## rhombohedral NaC3O3N3H3Cl (space group R3m)
ML-r2SCAN and r2SCAN+rVV10 results
static ε_r: 4.39

## rhombohedral Al2Ge3N6 (space group R-3c)
ML-r²SCAN results
static ε_r: 11.2

## trigonal Ra3Si6O9N4 (space group P3)
ML-r²SCAN results
static ε_r: 9.2

## orthorhombic Be2CuP2N5 (space group Cmc21)
ML-r2SCAN and r2SCAN+rVV10 results
static ε_r: 9.3

## monoclinic lithium strontium germanate (Li2SrGeO4) (space group P21)
ML-HSE results
static ε_r: 9.4

## rhombohedral magnesium hexafluorogermanate (MgGeF6) (space group R-3)
ML-r²SCAN results
static ε_r: 4.64

## trigonal lanthanum scandium molybdenum oxide (LaScMoO6) (space group P312)
ML-r2SCAN+rVV10 results
static ε_r: 43.2

## monoclinic CaAg7P8O28 (space group C2)
ML-r²SCAN results
static ε_r: 10.9

## tetragonal silver magnesium fluoride (Ag2MgF4) (space group I4/mmm)
ML-r²SCAN results
static ε_r: 12.5

## triclinic Mo2SO9 (space group P-1)
ML-r2SCAN+U results
static ε_r: 15.2

## monoclinic indium gallium sulfide (InGa3S5) (space group P21)
ML-r²SCAN results
static ε_r: 18.9

## CdCr2(VO4)2 (space group P31c)
ML-r2SCAN+U and HSE06 results
static ε_r: 15.1

## SrThN2 (space group R-3m)
ML-r2SCANh results
static ε_r: 57.6

## double perovskite LuBa2SbO6
ML-r²SCAN results
static ε_r: 20.0

## Sc2SiSe5 (space group P-1)
ML-r2SCAN and r2SCAN+rVV10 results
static ε_r: 13.1

## triclinic Mg5Ge3O11 (space group P-1)
ML-r²SCAN results
static ε_r: 7.9

## rhombohedral HfSi6Te8 (space group R-3)
ML-r2SCAN and r2SCAN+rVV10 results
static ε_r: 16.9

## monoclinic sodium iron oxide (Na3FeO3) (space group P21/c)
ML-r2SCAN+U and HSE06 results
static ε_r: 7.8

## tetragonal W6OBr3Cl7 (space group I422)
ML-r²SCAN results
static ε_r: 5.62

## orthorhombic PtSrAs2O5 (space group Cmc21)
ML-r²SCAN results
static ε_r: 10.3

## RbYF4 (space group Cmcm)
ML-r²SCAN results
static ε_r: 6.7

## KBa3In3Te7O (space group P-3m1)
ML-r2SCAN and r2SCAN+rVV10 results
static ε_r: 11.2

## orthorhombic magnesium gallium fluoride (MgGaF5) (space group C2221)
ML-r²SCAN results
static ε_r: 5.89

## monoclinic Ca4O3Se (space group C2)
ML-HSEsol results
static ε_r: 13.1

## hexagonal magnesium beryllium zinc oxide (Mg3Be2ZnO6) (space group P63mc)
ML-HSEsol results
static ε_r: 7.8

## hexagonal Sm3NaSiTe7 (space group P63)
ML-r²SCAN results
static ε_r: 17.1

## La3FeBi2O9 (space group Ia-3)
ML-r²SCAN results
static ε_r: 30.4

## KSnBr3 (space group Pm-3m)
ML-r2SCAN and r2SCAN+rVV10 results
static ε_r: 51.0

## monoclinic magnesium aluminum titanium oxide (MgAl2TiO6) (space group P21)
ML-r²SCAN results
static ε_r: 15.3

## orthorhombic MnBaSi4O11 (space group Pna21)
ML-r2SCAN+U and HSE06 results
static ε_r: 7.4

## monoclinic SrAcB3S7 (space group P21)
ML-r²SCAN results
static ε_r: 10.8

## monoclinic strontium tungsten oxide (SrWO4) (space group P2/c)
ML-PBEsol+U results
static ε_r: 11.3